Estimated by a model fitted to DFT

Q: What does surrogate HSE06 give for vacancy-mediated Cl_As (V_As partner), q = +3 in zinc-blende GaAs?
A: The diffusion barrier is 2.34 eV.

Q: What does ML-estimated HSE06 give for a complex of substitutional Si on the La sublattice and a Ti atom occupying a La site in rhombohedral LaAlO3 [R-3c]?
A: The neutral binding energy is 0.91 eV.

Q: What does ML-estimated HSE06 give for the F_C-O_C complex in 4H-SiC?
A: The complex binding energy for total charge +1 is 1.34 eV.

Task: estimate the ML-estimated HSE06 result for tantalum replacing a silicon atom paired with a vacancy on the silicon site in HfSiO4 [I41/amd] (remark: shallow levels aren't counted).
Answer: +1/0 level, VBM-referenced 1.88 eV

Task: estimate the ML-predicted HSE06 result for substitutional gallium on the aluminum sublattice next to an extra, interstitial sodium atom in α-Al2O3 [R-3c].
Answer: fixed-charge binding energy (q = +1) 0.07 eV

Task: estimate the estimated HSE06 result for the Al_B-Li_B pair in cubic BN.
Answer: binding energy in the neutral charge state 0.44 eV

Task: estimate the surrogate HSE06 result for Ga substituting for Zn next to interstitial H in crystalline InGaZnO4, with Ga and Zn ordered in rows.
Answer: binding energy with pair and constituents neutral -0.49 eV

Task: estimate the ML-HSE06 hybrid DFT result for a pair made of a tin dopant on a hafnium site and an interstitial vanadium atom in monoclinic HfO<sub>2</sub>.
Answer: pairing energy for Sn<sub>Hf</sub>[0] + vanadium<sub>i</sub>[3+] ⇌ (Sn<sub>Hf</sub>-vanadium<sub>i</sub>)[3+] (positive = bound) 0.29 eV

Task: estimate the estimated HSE06 result for F on O's site next to P on In's site in bixbyite In2O3 [Ia-3] (remark: shallow levels aren't counted).
Answer: thermodynamic charge transition level (+3/+1) from the valence band 2.2 eV

Q: What does surrogate HSE06 give for the Cu_i-Fe_i complex in diamond cubic Si [Fd-3m] (remark: shallow levels aren't counted)?
A: The E(+2/+1) − E_VBM is 0.29 eV.

Q: What does surrogate HSE06 give for Ge on Si's site next to interstitial C in α-quartz SiO2 [P3221]?
A: The binding energy (positive if they attract) (Ge_Si(0) + C_i(-1) → Ge_Si–C_i(-1)) is 0.87 eV.

Task: estimate the ML-predicted HSE06 result for C(O) diffusing via V(O) [0] in GeO2 (α-quartz).
Answer: long-range migration barrier 3.16 eV

Task: estimate the estimated HSE06 result for the N_O-C_i complex in baddeleyite (ZrO2).
Answer: binding energy (positive if they attract) (N_O(-1) + C_i(+4) → N_O–C_i(+3)) 2.5 eV

Task: estimate the estimated HSE06 result for the -2 state of C-site Sb with an adjacent C vacancy in C (diamond-cubic).
Answer: migration barrier 9.66 eV

Q: What does ML-HSE06 give for Al on the Zr sublattice and Ag occupying one Hf site side by side in HfZrO4 [Pc] (an ordered alloy)?
A: The binding energy of the 0 complex is 1.25 eV.

Q: What does ML-estimated r2SCAN give for Ge_int in the +2 charge state in rutile TiO2?
A: The long-range migration barrier is 0.88 eV.